Machine-learning estimates, not calculations

compound & symmetry & system & functional & remark & result \\
\hline
4H-silicon carbide & - & Ni dopant on a Si site complexed with a Cl dopant on a C site (Ni(Si)–Cl(C)) & surrogate HSE06 & shallow levels aren't counted & donor ionization energy (+/0) 0.85 eV \\
α-quartz GeO2 & P3121 & F on O's site next to interstitial Li & ML-HSE06 & shallow levels aren't counted & E_CBM - E(2+/0) 2.29 eV \\
alpha-gallium nitride & - & Cu in an interstitial position complexed with a Nb dopant on a Ga site (Cuᵢ–Nb(Ga)) & surrogate HSE06 & shallow levels aren't counted & E_CBM - E(3+/2+) 1.65 eV \\
baddeleyite-type hafnium oxide & - & Zr dopant on a Hf site complexed with a Ni dopant on a Hf site (Zr(Hf)–Ni(Hf)) & ML-predicted HSE06 & - & E_bind (neutral defects, positive if bound) 0.02 eV \\
HZO (HfZrO₄) & Pc, #7 & Sb dopant on a Zr site complexed with a La dopant on a Hf site (Sb(Zr)–La(Hf)), an ordered alloy & estimated HSE06 & shallow levels aren't counted & E(2−/3−) - E_VBM 5.42 eV \\
ZB gallium arsenide & - & As vacancy complexed with a Zr dopant on a Ga site (V(As)–Zr(Ga)) & ML-estimated HSE06 & - & E_bind (neutral defects, positive if bound) 1.63 eV \\
carbon (C) & Fd3̄m, #227 & Li in an interstitial position complexed with a substitutional Pd dopant (Liᵢ–Pd(C)) & ML-estimated HSE06 & - & E_bind (neutral defects, positive if bound) 4.48 eV \\
cubic indium oxide & - & Cu in an interstitial position complexed with a Mg dopant on an In site (Cuᵢ–Mg(In)) & ML-predicted HSE06 & shallow levels aren't counted & E(+/0) - E_VBM 2.01 eV \\
rutile titanium dioxide & - & Mo diffusing interstitially, q=+3 & ML-predicted r2SCAN & - & migration barrier 1.79 eV \\
orthorhombic disilicon dinitride oxide & - & Bi diffusing interstitially, q=0 & ML-predicted HSE06 & - & migration barrier 0.82 eV \\
alpha-Al2O3 & R-3c & C on O's site next to a vacancy of Al & estimated HSE06 & - & E_bind (EF at midgap, positive if bound) 1.28 eV \\
alpha-quartz silica & - & Cu dopant on a Si site complexed with a Ca dopant on a Si site (Cu(Si)–Ca(Si)) & ML-estimated HSE06 & - & E_bind (neutral defects, positive if bound) 2.79 eV \\
rhombohedral perovskite lanthanum aluminate & - & H in an interstitial position complexed with an As dopant on an O site (Hᵢ–As(O)) & ML-estimated HSE06 & - & E_bind (neutral defects, positive if bound) 3.73 eV \\
rock-salt magnesium oxide & - & Fe dopant on a Mg site complexed with a Be dopant on a Mg site (Fe(Mg)–Be(Mg)) & estimated HSE06 & - & E_bind (Be(Mg) (q = 0) + Fe(Mg) (q = -1) ⇌ (Be(Mg)-Fe(Mg)) (q = -1), positive if bound) 0.46 eV \\
hexagonal lanthanum oxide & P3̄m1, #164 & Y dopant on a La site complexed with a Lu dopant on a La site (Y(La)–Lu(La)) & surrogate HSE06 & - & E_bind (EF at midgap, positive if bound) 0.1 eV \\
monoclinic zirconia & P2₁/c, #14 & Sn dopant on a Zr site complexed with a Nb dopant on a Zr site (Sn(Zr)–Nb(Zr)) & ML-estimated HSE06 & shallow levels aren't counted & E(2−/3−) - E_VBM 4.79 eV \\
h-boron nitride & - & B vacancy complexed with a N antisite on the B site (V(B)–N(B)) & estimated HSE06 & shallow levels aren't counted & E_CBM - E(−/2−) 1.39 eV \\
ZnS & F-43m & As migration by the interstitial mechanism, zinc-blende, charge -1 & ML-predicted r2SCAN & - & migration barrier 0.76 eV \\
AlN & P63mc & B migration by the interstitial mechanism, wurtzite, charge +1 & estimated HSE06 & - & migration barrier 1.2 eV \\
monoclinic gallium oxide & - & N dopant on an O site complexed with an Al dopant on a Ga site (N(O)–Al(Ga)) & surrogate HSE06 & - & E_bind (EF at midgap, positive if bound) -0.21 eV \\
cuprite cuprous oxide & - & N diffusing interstitially, q=+3 & estimated HSE06 & - & migration barrier 1.08 eV \\
diamond-cubic Ge & Fd-3m & C on Ge's site next to Sb on Ge's site & ML-HSE06 & shallow levels aren't counted & E(+/0) - E_VBM 0.64 eV \\
zinc-blende GeSi & F4̄3m, #216 & Na in an interstitial position complexed with a W dopant on a Ge site (Naᵢ–W(Ge)), an ordered alloy & ML-predicted HSE06 & - & E_bind (EF at the VBM, positive if bound) -0.52 eV \\
diamond cubic silicon & - & C in an interstitial position complexed with a substitutional Cd dopant (Cᵢ–Cd(Si)) & estimated HSE06 & - & E_bind (Cd(Si) (q = 0) + Cᵢ (q = 0) ⇌ (Cd(Si)-Cᵢ) (q = 0), positive if bound) 1.58 eV \\
wurtzite zinc oxide & - & S dopant on an O site complexed with a P dopant on an O site (S(O)–P(O)) & surrogate HSE06 & - & E_bind (EF at the CBM, positive if bound) 0.02 eV \\
zinc-blende gallium phosphide & - & Co in an interstitial position complexed with a Be dopant on a Ga site (Coᵢ–Be(Ga)) & ML-HSE06 & - & E_bind (neutral defects, positive if bound) 2.57 eV \\
cubic scandium oxide & - & Te dopant on an O site complexed with a Be dopant on a Sc site (Te(O)–Be(Sc)) & ML-estimated HSE06 & shallow levels aren't counted & E(+/−) - E_VBM 2.47 eV \\
hafnon (hafnium silicate) & - & Zn dopant on a Hf site complexed with a Mg dopant on a Hf site (Zn(Hf)–Mg(Hf)) & ML-predicted HSE06 & shallow levels aren't counted & acceptor ionization energy (0/−) 0.92 eV \\
garnet YAG & - & vacancy-mediated Br diffusion on the O sublattice, q=+1 & surrogate r2SCAN & - & migration barrier 3.53 eV \\
zinc-blende indium phosphide & F4̄3m, #216 & Cu in an interstitial position complexed with a P antisite on the In site (Cuᵢ–P(In)) & estimated HSE06 & shallow levels aren't counted & E(3+/+) - E_VBM 0.39 eV \\